A fitted model's guesses for known or invented materials.

Compound & Functional & Remark & Dens. [g/cm³] \\
\hline
amorphous Ga30Sb9Se22Ag39 & ML-r2SCAN+rVV10 & a learned potential made the glass & 7.12 \\
glassy Co$_{65}$O$_{20}$Ge$_{15}$ & ML-r2SCAN & a learned potential made the glass & 7.69 \\
amorphous Mo60Si40 oxynitride with 16% N & ML-r2SCAN+rVV10 & a learned potential made the glass & 4.06 \\
glassy Zr$_{0.6}$Al$_{0.27}$Sr$_{0.13}$O$_{0.762}$N$_{0.649}$ & ML-r2SCAN+rVV10 & a learned potential made the glass & 4.81 \\
glassy 86TiO$_2$–9PbO–5HfO$_2$ (mol%) & ML-r2SCAN+rVV10 & a learned potential made the glass & 4.81 \\
glassy P$_{63}$B$_{27}$Ta$_{10}$ & ML-r2SCAN & a learned potential made the glass & 5.05 \\
glassy 36.9Sc$_2$O$_3$–46.2HfO$_2$–16.9La$_2$O$_3$ (mol%) & ML-r2SCAN+rVV10 & a learned potential made the glass & 6.28 \\
glassy 51.8TiO$_2$–17.6Bi$_2$O$_3$–30.6SiO$_2$ (mol%) & ML-r2SCAN+rVV10 & a learned potential made the glass & 5.17 \\
amorphous B55Si27Hf11Li7 oxide & ML-r2SCAN+rVV10 & a learned potential made the glass & 2.86 \\
glassy Ge$_{13}$As$_{18}$Sn$_7$Te$_{62}$ & ML-r2SCAN+rVV10 & a learned potential made the glass & 5.50 \\
amorphous Nb58Si42 oxide & ML-r2SCAN+rVV10 & a learned potential made the glass & 3.33 \\
glassy 41.2Bi$_2$O$_3$–34.2Ta$_2$O$_5$–24.6TeO$_2$ (mol%) & ML-r2SCAN+rVV10 & a learned potential made the glass & 7.87 \\
amorphous Sb46Ba29S25 & ML-r2SCAN+rVV10 & a learned potential made the glass & 5.27 \\
glassy Si$_{15}$Se$_{66}$Bi$_{19}$ & ML-r2SCAN+rVV10 & a learned potential made the glass & 4.70 \\
glassy Si$_{12}$Te$_{74}$Se$_{14}$ & ML-r2SCAN+rVV10 & a learned potential made the glass & 5.09 \\
glassy Sb$_{48}$Ge$_{16}$Se$_{36}$ & ML-r2SCAN+rVV10 & a learned potential made the glass & 5.46 \\